Machine-learning estimates, not calculations

| compound | space group | system | theory | result |
|---|---|---|---|---|
| bixbyite In2O3 | - | C_O-Ni_i complex | estimated HSE06 | binding energy in the neutral charge state 1.16 eV |
| α-quartz SiO2 | - | P atom occupying an O site beside Be at a Si site | estimated HSE06 | reaction energy gain for Be_Si(0) + P_O(+3) → Be_Si–P_O(+3) 7.79 eV |
| A-La2O3 | - | nearest-neighbor pair of the oxygen vacancy and substitutional carbon on the oxygen sublattice | ML-HSE06 | complex binding energy for total charge 0 1.19 eV |
| β-Ga2O3 | - | titanium replacing a gallium atom next to an extra, interstitial cobalt atom | ML-predicted HSE06 | binding energy of the pair in charge state +2 -0.46 eV |
| bulk hexagonal BN | - | O substituting for N next to one Sb atom in place of a host B atom | estimated HSE06 | binding energy of the 0 complex 3.32 eV |
| theta-Al2O3 | C2/m | one Na atom in place of a host Al atom next to an interstitial Be atom | ML-HSE06 | fixed-charge binding energy for Na_Al(-2) + Be_i(0) → Na_Al–Be_i(-2) 0.55 eV |
| Si-I | - | Pd on the Si sublattice and substitutional N on the Si site side by side | surrogate HSE06 | binding energy (positive if they attract) (Fermi level at mid-gap) 1.55 eV |
| 4H-SiC | P63mc | Bi on Si's site next to vanadium (V, which isn't a vacancy) on Si's site | surrogate HSE06 | binding energy (positive if they attract) (Bi_Si(-1) + vanadium_Si(-1) → Bi_Si–vanadium_Si(-2)) -0.03 eV |
| periclase (MgO) | - | Ag on Mg's site next to Hf on Mg's site | surrogate HSE06 | pair binding energy at total charge 0 0.63 eV |
| wurtzite AlN | - | P on Al's site next to Zn on Al's site | surrogate HSE06 | binding energy (attraction positive) for P_Al(+2) + Zn_Al(-1) → P_Al–Zn_Al(+1) 1.22 eV |
| SiGe, ordered as zinc blende (the real alloy is random) | - | nearest-neighbour pair of one F atom in place of a host Ge atom and Sb on the Si sublattice | ML-HSE06 | pair binding energy (F_Ge(+1) + Sb_Si(+1) → F_Ge–Sb_Si(+2)) 0.92 eV |
| monoclinic HfO2 | - | vacancy of Hf next to a vacancy of Hf | ML-HSE06 | neutral binding energy 1.13 eV |